Estimated by a model fitted to DFT

{"compound": "m-HfO2", "system": "interstitial copper atom adjacent to an interstitial nitrogen atom", "method": "estimated HSE06", "remark": "shallow levels aren't counted", "(+/0) level's depth below the conduction band minimum [eV]": 3.16}
{"compound": "baddeleyite (ZrO2)", "system": "phosphorus replacing oxygen adjacent to an oxygen vacancy", "method": "estimated HSE06", "association energy for neutral defects (energy released on pairing) [eV]": 2.56}
{"compound": "4H-SiC", "system": "arsenic replacing silicon adjacent to an interstitial chlorine atom", "method": "ML-HSE06", "association energy for As_Si^{+} + Cl_i^{-} ⇌ (As_Si–Cl_i)^{0} (energy released on pairing) [eV]": 0.53}
{"compound": "θ-Al2O3", "space_group": "C2/m", "system": "Mg on Al's site next to Si on O's site", "method": "ML-estimated HSE06", "remark": "shallow levels aren't counted", "(2−/3−) level relative to the valence band maximum [eV]": 5.47}
{"compound": "AlN", "system": "magnesium replacing aluminum adjacent to an interstitial nickel atom", "method": "estimated HSE06", "association energy for Fermi level in the middle of the gap (energy released on pairing) [eV]": 0.74}
{"compound": "bixbyite In2O3", "system": "copper replacing indium adjacent to scandium replacing indium", "method": "estimated HSE06", "association energy for neutral defects (energy released on pairing) [eV]": 0.17}
{"compound": "WS2", "space_group": "P63/mmc", "system": "Ge migration by the interstitial mechanism, bulk 2H, charge +2", "method": "ML-r2SCAN", "migration barrier [eV]": 1.31}